Estimated by a model fitted to DFT

cubic Sc2O3 (Ia-3), As on O's site next to S on O's site by ML-hybrid DFT (HSE06) -> binding energy (neutral defects, energy released on pairing) 0.71 eV
hafnium zirconate (Pc, No. 7), defect pair of Al incorporated on the Hf sublattice and Lu incorporated on the Zr sublattice, ordered arrangement of the alloy atoms by ML-estimated hybrid DFT (HSE06) -> binding energy ((Al(Hf)-Lu(Zr))^{+} formed from Al(Hf)^{+} + Lu(Zr)^{0}, energy released on pairing) 1.24 eV
elemental silicon, defect pair of substitutional Ge and the Ni interstitial by estimated hybrid DFT (HSE06) -> binding energy ((Ge(Si)-Ni(i))^{0} formed from Ge(Si)^{0} + Ni(i)^{0}, energy released on pairing) -0.07 eV
zinc-blende GeSi (F-43m, No. 216), defect pair of Ag incorporated on the Si sublattice and Zr incorporated on the Si sublattice, ordered arrangement of the alloy atoms by surrogate hybrid DFT (HSE06) -> binding energy (Fermi level in the middle of the gap, energy released on pairing) 0.13 eV
β-gallium sesquioxide (C2/m, No. 12), defect pair of Ca incorporated on the Ga sublattice and the N interstitial by estimated hybrid DFT (HSE06) (remark: shallow levels aren't counted) -> (+/0) defect level above the top of the valence band 1.78 eV
rutile tin(IV) oxide (P42/mnm, No. 136), defect pair of Ta incorporated on the Sn sublattice and Ta incorporated on the Sn sublattice by surrogate hybrid DFT (HSE06) -> binding energy (Fermi level at the conduction band minimum, energy released on pairing) -0.21 eV
carbon (Fd-3m, No. 227), defect pair of substitutional Al and the Cr interstitial by ML-estimated hybrid DFT (HSE06) (remark: shallow levels aren't counted) -> (+/0) defect level above the top of the valence band 3.06 eV
CuAu-I ordered As2GaIn, defect pair of Si incorporated on the Ga sublattice and Ti incorporated on the Ga sublattice, ordered arrangement of the alloy atoms by estimated hybrid DFT (HSE06) -> binding energy (neutral defects, energy released on pairing) -0.28 eV
magnesium monoxide, defect pair of Re incorporated on the Mg sublattice and Se incorporated on the O sublattice by ML-hybrid DFT (HSE06) -> binding energy (Fermi level at the conduction band minimum, energy released on pairing) 0.85 eV
cadmium(II) telluride, defect pair of F incorporated on the Te sublattice and the vanadium interstitial by ML-hybrid DFT (HSE06) (remark: shallow levels aren't counted) -> (+/0) defect level above the top of the valence band 1.02 eV
wurtzite AlN (P63mc), Mg on Al's site next to interstitial N by ML-predicted hybrid DFT (HSE06) (remark: shallow levels aren't counted) -> (-/2-) defect level above the top of the valence band 3.46 eV
gallium(III) antimonide, Ar interstitial migration, neutral charge state by ML-estimated DFT (r2SCAN) -> migration barrier 0.98 eV
zircon-type hafnium(IV) silicate, defect pair of Cu incorporated on the Hf sublattice and S incorporated on the O sublattice by ML-hybrid DFT (HSE06) -> binding energy ((Cu(Hf)-S(O))^{-} formed from Cu(Hf)^{-} + S(O)^{0}, energy released on pairing) 2.81 eV
gallium mononitride, defect pair of Si incorporated on the Ga sublattice and Y incorporated on the Ga sublattice by ML-estimated hybrid DFT (HSE06) -> binding energy ((Si(Ga)-Y(Ga))^{+} formed from Si(Ga)^{+} + Y(Ga)^{0}, energy released on pairing) 0.14 eV
sapphire (aluminum(III) oxide), defect pair of Cl incorporated on the O sublattice and Mo incorporated on the Al sublattice by ML-hybrid DFT (HSE06) -> binding energy ((Cl(O)-Mo(Al))^{3-} formed from Cl(O)^{-} + Mo(Al)^{2-}, energy released on pairing) 1.9 eV
sinoite (disilicon dinitride oxide), defect pair of Al incorporated on the Si sublattice and Ni incorporated on the Si sublattice by ML-predicted hybrid DFT (HSE06) -> binding energy (Fermi level at the valence band maximum, energy released on pairing) 0.7 eV
indium gallium zinc oxide (P2/m, No. 10), defect pair of Hf incorporated on the Ga sublattice and an O monovacancy, ordered arrangement of the alloy atoms by estimated hybrid DFT (HSE06) -> binding energy ((Hf(Ga)-V(O))^{3+} formed from Hf(Ga)^{+} + V(O)^{2+}, energy released on pairing) -0.69 eV
tungstenite (tungsten(IV) sulfide) (P63/mmc, No. 194), defect pair of Sr incorporated on the W sublattice and the Ni interstitial by surrogate hybrid DFT (HSE06) (remark: shallow levels aren't counted) -> (+/0) defect level above the top of the valence band 0.01 eV
m-zirconium(IV) oxide, defect pair of the Cr interstitial and the F interstitial by ML-hybrid DFT (HSE06) -> binding energy ((Cr(i)-F(i))^{-} formed from Cr(i)^{0} + F(i)^{-}, energy released on pairing) 0.29 eV
bixbyite diindium trioxide (Ia-3, No. 206), defect pair of Cl incorporated on the O sublattice and interstitial In by surrogate hybrid DFT (HSE06) -> binding energy ((Cl(O)-In(i))^{2+} formed from Cl(O)^{+} + In(i)^{+}, energy released on pairing) -0.43 eV
3C-carborundum (F-43m, No. 216), defect pair of Cl incorporated on the C sublattice and Zn incorporated on the Si sublattice by surrogate hybrid DFT (HSE06) (remark: shallow levels aren't counted) -> donor ionization energy (+/0) 0.25 eV
monoclinic hafnium(IV) oxide (P21/c, No. 14), defect pair of Si incorporated on the Hf sublattice and the Na interstitial by surrogate hybrid DFT (HSE06) (remark: shallow levels aren't counted) -> acceptor ionization energy (0/-) 4.71 eV
zinc-blende boron nitride, defect pair of Cd incorporated on the B sublattice and a N monovacancy by estimated hybrid DFT (HSE06) -> binding energy (neutral defects, energy released on pairing) 7.5 eV
indium monophosphide, defect pair of N incorporated on the P sublattice and W incorporated on the In sublattice by ML-predicted hybrid DFT (HSE06) -> binding energy (neutral defects, energy released on pairing) 0.51 eV